Calculated results with some random noise added

formula	space group	case	functional	remark	result
4H-SiC	P63mc	fluorine on the carbon site next to a carbon vacancy	approximate HSE06	-	binding energy (positive if they attract) (F_C(+1) + v_C(-1) → F_C–v_C(0)) 2.32 eV
monoclinic HfO2	P21/c	complex of an In_Hf substitution and silicon substituting for hafnium	approximate HSE06	some electrons of In_Hf–Si_Hf(-2) may be the host's own	fixed-charge binding energy for In_Hf(-1) + Si_Hf(-1) → In_Hf–Si_Hf(-2) 0.31 eV
wurtzite GaN	-	single Zn atom replacing Ga with Fe on the Ga sublattice as its nearest neighbour	approximate HSE06	-	binding energy (attraction positive) for Fe_Ga(0) + Zn_Ga(-1) → Fe_Ga–Zn_Ga(-1) -0.27 eV
m-ZrO2	-	La_Zr substitution paired with La on the Zr site	approximate HSE06	the host may rearrange around La_Zr–La_Zr(+2); the host may rearrange around La_Zr(+1)	complex binding energy for total charge +2 0.69 eV
sapphire (Al2O3)	-	Ti substituting for Al directly beside the Y-on-Al substitution	approximate HSE06	-	binding energy in the neutral charge state 0.03 eV
w-AlN	-	complex of a B_Al substitution and a Ge_Al substitution	approximate HSE06	-	association energy for B_Al(0) + Ge_Al(+1) → B_Al–Ge_Al(+1) 0.12 eV